Estimates, from a fitted model

Each compound, then its ML-estimated bandgap [eV]
Ce3 Cs6 O28 P7 Sm1 2.8
Ca4 Li1 N3 1.8
Zn$_{0.75}$Mn$_{0.25}$AgPS$_{4}$ [Pna2$_{1}$, #33] 2.4
Al1 As1 Ca1 Se1 2.3
Ca2GeSe4 2.1
POsO$_{0.08}$S$_{0.92}$ 1.4
Na$_{0.2}$Rb$_{0.8}$AsS$_{2}$ 2.3
Pt3 Se8 V2 0.66